ML estimates

BaO(100) with an YScO3(110) overlayer, lattice match 2 by ML-r2SCAN+rVV10 with HSE06 band edges => valence offset (film less substrate) -1.00 eV
(103)-oriented Lu4V2Co3As3O22 surface (Imma), from the bulk band edges by ML-hybrid DFT (HSE06) => ionization energy 7.00 eV
LiCa2YH4O2 (P1), (011) surface by ML-DFT (r2SCAN) => ionization energy 4.75 eV
Cu3Co2IrO6 (C2/m) by ML-r2SCAN+rVV10 (remark: without LO-TO splitting) => highest zone-center phonon 714 cm⁻¹
La4H4Se3SO4 (P3m1), vacancy-mediated S self-diffusion, ion charge: 3, path: the easiest by ML-r2SCAN on a learned potential's paths => migration barrier 1.42 eV
AgInTeS (Cc), H_i by ML-hybrid DFT (HSE06) (remark: further charges may be stable) => transition level above valence band (+1/0) 1.16 eV
SnF3(100)/Bi2MgO6(100) stack by ML-r2SCAN+rVV10 (remark: this method failed a lab check) => work of separation 1.22 J/m²
BaPtBr4 (Cmmm) by ML-hybrid DFT (HSE06) => predicted band gap 2.43 eV
Sr3B8Au (R3m) by ML-DFT (r2SCAN) => plasma frequency 2.64 eV
Y3Ga5SnO14 (P3) by ML-DFT (r2SCAN) => bulk modulus 144 GPa
ordered SrHgSe0.125S1.875 (P1) by ML-DFT (r2SCAN) => static dielectric constant 11.9
In(101) on ScPO4(100) (zircon structure) by ML-r2SCAN+rVV10 with HSE06 band edges => electron barrier 1.70 eV
Ca2DyLu2SF11 (P-1) by ML-DFT (r2SCAN) => formation energy -3.92 eV per atom
YSc3O6 (Ia-3), Ni_Sc by ML-hybrid DFT (HSE06) (remark: further charges may be stable) => transition level above valence band (0/-1) 1.22 eV
La2Rh5P2 (P4/mmm) by ML-DFT (r2SCAN) => predicted band gap 0.00 eV
(11-20)-oriented Ca3CdZnAs2S2 surface (R3m) by ML-r2SCAN+rVV10 => surface energy 0.93 J/m²
Mn4Zn4CrFe2Pt2 (I-4m2) by ML-DFT (r2SCAN) (remark: without LO-TO splitting) => highest zone-center phonon 269 cm⁻¹
amorphous Si58N42 oxynitride with 47% N by ML-r2SCAN+rVV10 (remark: a learned potential made the glass) => Young's modulus 159 GPa
neodymium orthoborate (R-3c) by ML-r2SCAN+rVV10 (remark: 4f levels left out) => predicted band gap 5.32 eV
amorphous hafnium niobium oxide (Hf0.93Nb0.07O2.035) by ML-r2SCAN with HSE06's shift (remark: a learned potential made the glass; this method failed a lab check) => predicted Tauc gap 4.62 eV
Li4Sn3Se8 (R-3m) by ML-DFT (r2SCAN) => bulk modulus 37.2 GPa
C9H9N3O4 (P-1) by ML-r2SCAN+rVV10 => predicted band gap 2.19 eV
a-SiScSrTiON (13.8 at.% Si, 12.5 at.% Sc, 10.9 at.% Sr, 3.2 at.% Ti, 51.2 at.% O and 8.3 at.% N) by ML-DFT (r2SCAN) (remark: a learned potential made the glass) => formation energy -3.03 eV/atom
BPH2C8F5 (P-1) by ML-r2SCAN+rVV10 => predicted band gap 2.52 eV